Machine-learning estimates, not calculations

Q: What does estimated HSE give for interstitial vanadium diffusion in 3C-SiC (charge state +3)?
A: The migration barrier is 2.84 eV.

Task: estimate the surrogate r²SCAN result for diffusion of the Ru_{N}-V_{N} complex in WC-type TaN.
Answer: migration barrier 4.88 eV

Q: What does ML-predicted r²SCAN give for diffusion of the Pt_{Au}-V_{Au} complex in fcc Au?
A: The migration barrier is 1.14 eV.

Task: estimate the estimated r²SCAN result for Ba_{i} diffusion in bixbyite Sc2O3 (charge state +2).
Answer: migration barrier 2.02 eV

Q: What does estimated HSE give for Co migration by the interstitial mechanism in ZrO2 (P42/nmc) (tetragonal, charge +2)?
A: The migration barrier is 2.37 eV.

Task: estimate the estimated HSE result for Cl_{i} diffusion in garnet Y3Al5O12 (charge state +3).
Answer: migration barrier 1.63 eV

Task: estimate the ML-predicted r²SCAN result for Cr_{i} diffusion in ordered zinc-blende SiGe (charge state +3).
Answer: migration barrier 1.28 eV

Q: What does ML-estimated HSE give for Mn migration by the vacancy mechanism in CdTe (F-43m) (zinc-blende, on Cd's site, paired with a vacancy of Cd, charge +1)?
A: The migration barrier is 1.5 eV.

Q: What does ML-predicted r²SCAN give for Ta_{i} diffusion in hexagonal La2O3 (charge state +5)?
A: The migration barrier is 1.71 eV.

Q: What does ML-predicted r²SCAN give for As_{i} diffusion in β-Ga2O3 (charge state -1)?
A: The migration barrier is 0.64 eV.

Q: What does estimated HSE give for diffusion of the C_{Te}-V_{Te} complex in zinc-blende ZnTe (charge state +2)?
A: The migration barrier is 1.8 eV.

Task: estimate the surrogate r²SCAN result for N_{i} diffusion in tetragonal SrTiO3 (charge state -3).
Answer: migration barrier 1.74 eV

Task: estimate the ML-estimated r²SCAN result for B_{i} diffusion in β-Si3N4 (charge state +3).
Answer: migration barrier 0.62 eV

Q: What does estimated r²SCAN give for Sb migration by the interstitial mechanism in ZrSiO4 (I41/amd) (zircon-type, charge +3)?
A: The migration barrier is 1.47 eV.

Task: estimate the estimated HSE result for diffusion of the Se_{O}-V_{O} complex in rutile GeO2 (charge state 0).
Answer: migration barrier 3.74 eV

Task: estimate the ML-r²SCAN result for diffusion of the Ge_{Zn}-V_{Zn} complex in wurtzite ZnO (charge state -2).
Answer: migration barrier 1.31 eV

Q: What does ML-r²SCAN give for diffusion of the Zr_{Ga}-V_{Ga} complex in wurtzite GaN (charge state -2)?
A: The migration barrier is 2.43 eV.

Q: What does ML-estimated r²SCAN give for Br_{i} diffusion in rhombohedral LiTaO3 (charge state -1)?
A: The migration barrier is 1.27 eV.

Q: What does ML-r²SCAN give for Zr_{i} diffusion in zinc-blende GaP (charge state +1)?
A: The migration barrier is 1.92 eV.

Q: What does ML-estimated r²SCAN give for Pd migration by the interstitial mechanism in BeO (P63mc) (wurtzite, charge 0)?
A: The migration barrier is 0.57 eV.

Task: estimate the ML-predicted r²SCAN result for Br_{i} diffusion in orthorhombic YF3 (charge state +1).
Answer: migration barrier 0.92 eV

Task: estimate the ML-estimated r²SCAN result for Mo migration by the vacancy mechanism in NiSi2 (Fm-3m) (fluorite-type, on Si's site, paired with a vacancy of Si).
Answer: migration barrier 1.92 eV

Q: What does estimated HSE give for Cu_{i} diffusion in α-quartz SiO2 (charge state +2)?
A: The migration barrier is 0.14 eV.

Q: What does ML-predicted r²SCAN give for Zn_{i} diffusion in diamond-cubic C (charge state 0)?
A: The migration barrier is 2.67 eV.